formula  symmetry  functional  predicted electronic band gap [eV]
Cs4OsO4  C2/m  ML-r2SCAN  0.75